Surrogate-model predictions

cubic AlP(110)/trigonal CaCd$_2$P$_2$(0001) stack by ML-r2SCAN+rVV10 => work of separation 0.8 J/m²
AgMg(110) on N-ended Ti3AlN(001) (antiperovskite structure) by ML-r2SCAN+rVV10 (remark: this method has passed no lab check, and failed one on pairs that react) => work of separation 1.92 J/m²
Pm-3m TiTc(100) on Pa-3 PdAs2(110) by ML-r2SCAN+rVV10 => work of separation 3.48 J/m²
cubic PmPo(100)/tetragonal FePt(001) stack by ML-r2SCAN+rVV10 => work of separation 2.5 J/m²